1. Ca3AgTi3Ge2 (P-62m): ML-r²SCAN imaginary part of the interband dielectric function at 1.5 eV 21.3
2. SrPdSb2 (Cmcm): ML-r²SCAN imaginary part of the interband dielectric function at 1.5 eV 13.5
3. Ca3Mg2Ir2PtZn (Amm2): ML-r²SCAN imaginary part of the interband dielectric function at 1.5 eV 25.4
4. BaSr8Ca4 (I4/m): ML-r²SCAN imaginary part of the interband dielectric function at 1.5 eV 9.1
5. ZnLa2Ag2 (Cmcm): ML-r²SCAN imaginary part of the interband dielectric function at 1.5 eV 22.0
6. Sc8Ni5AgPt2 (P2/m): ML-r²SCAN imaginary part of the interband dielectric function at 1.5 eV 7.9
7. ZrNiIrIn (Cm): ML-r²SCAN imaginary part of the interband dielectric function at 1.5 eV 25.6
8. NbSb (P213): ML-r²SCAN imaginary part of the interband dielectric function at 1.5 eV 21.5
9. V6SnP (Pm-3): ML-r²SCAN imaginary part of the interband dielectric function at 1.5 eV 41.3
10. CrNi12Cu3 (P4/mmm): ML-r²SCAN imaginary part of the interband dielectric function at 1.5 eV 35.8
11. CaPd2AgRu4 (R-3m): ML-r²SCAN imaginary part of the interband dielectric function at 1.5 eV 38.3
12. Ti5V2In4 (Pbam): ML-r²SCAN imaginary part of the interband dielectric function at 1.5 eV 27.2
13. SbIr4In2Si4 (I-42m): ML-r²SCAN imaginary part of the interband dielectric function at 1.5 eV 11.5
14. Y2ZrTiIr2Pt (Ibam): ML-r²SCAN imaginary part of the interband dielectric function at 1.5 eV 21.3
15. Ba4Ag (I4/m): ML-r²SCAN imaginary part of the interband dielectric function at 1.5 eV 14.5
16. Y2MgAu4Sn3 (P-4m2): ML-r²SCAN imaginary part of the interband dielectric function at 1.5 eV 18.6